About these data: all values are estimated by a machine-learned model of the named method and are neither calculated nor measured. Some random noise has been added.

System: NiAl(110) deposited over 1.2e15 atoms/cm² of F on Y-ended YB2(11-21) (aluminium diboride structure) (remark: this method has passed no lab check, and failed one on pairs that react); functional: ML-predicted r2SCAN+rVV10; relaxed work of adhesion: about 0.8 J/m2.
Method: ML-predicted r2SCAN+rVV10; property: relaxed work of separation (impurity left on the energetically preferred surface); structure: Cu(111) on TaN-ended TaN(11-21) (ε-TaN structure) with P at a dose of 4.3e14 cm^-2 between them (remark: this method has passed no lab check, and failed one on pairs that react); value: about 2.5 J/m2.
The predicted relaxed separation work for Pt3Sn(111) on V-ended aluminium diboride-type VB2(0001) with Al at 0.38 monolayer coverage where the two meet (remark: not checked against measurements), using ML-predicted r2SCAN, is about 4.0 J/m².
Result for an overlayer of TiN(001) on TiO2-ended cubic perovskite-type SrTiO3(001) with 6.6 P atoms per square nanometre at the buried interface (remark: this method failed a lab check: a work of adhesion's change between two substrates), ML-predicted r2SCAN+rVV10 level, work of adhesion (energy per area to part the interface into relaxed surfaces, leaving the impurity where the energy is lower): 0.6 J/m².
Using ML-predicted r2SCAN, we find that the relaxed interfacial work of separation for β-NaFeO2-type LiGaO2(010) coated with Rh(111), with 2/3 ML of Si at the boundary (remark: not checked against measurements) is 1.23 J/m².
We consider Cu(001) bonded to TiN(001) (rock salt structure) with Cr at a coverage of 0.15 ML in between (remark: this method has passed no lab check, and failed one on pairs that react), for which the ML-predicted r2SCAN+rVV10 work of adhesion (energy per area to part the interface into relaxed surfaces, leaving the impurity where the energy is lower) is about 1.9 J/m2.
For Mo-ended rhombohedral MoB2-type MoB2(0001) covered first with Si at an areal density of 4.8 nm^-2 and then with Be(0001) (remark: not checked against measurements), ML-predicted r2SCAN gives the work of separation (relaxed, with the impurity staying on whichever surface gives the lower energy) as 1.7 J/m².
As for CuPd(110)/WO3(010) (monoclinic tungsten trioxide structure) with an amount of Mn equivalent to 0.83 ML between film and substrate (remark: this method failed a lab check: a work of adhesion's change between two substrates), the relaxed interfacial work of separation with ML-predicted r2SCAN+rVV10 comes out at 2.1 J/m2.
Using ML-predicted r2SCAN+rVV10, we find that the relaxed work of separation (impurity left on the energetically preferred surface) for Si-ended X1 oxyorthosilicate-type La2SiO5(010) covered first with 3.2e14 Zr atoms per square centimetre and then with CuAu(101) (remark: this method failed a lab check: a work of adhesion's change between two substrates) is 1.8 J/m2.
